Q: What does ML-r2SCAN give for the (011) surface of ZnSeO4·Li2O [C2/c] (from the bulk band edges)?
A: The IP is 7.25 eV.

Q: What does an ML model of a dielectric-dependent hybrid+SOC give for the junction between β-AlGaO3 and β-AlIn0.5Ga0.5O3 on β-Al0.5Ga1.5O3(001) (remark: this method failed a lab check)?
A: The conduction band offset Ec(β-AlIn0.5Ga0.5O3) − Ec(β-AlGaO3) is -0.85 eV.